Machine-learning estimates for known or invented materials (not first-principles results)

With ML-r2SCAN, we obtain for tin in copper at 700 K an intergranular segregation free energy of -0.6 eV.

Calculations on Pd in W at 750 K with ML-r2SCAN yield an intergranular segregation free energy of -1.5 eV.

With ML-r2SCAN, we obtain for tin in aluminum at 700 K an intergranular segregation free energy of -0.7 eV.

Calculations on hafnium in gold at 750 K with ML-r2SCAN yield an intergranular segregation free energy of -0.2 eV.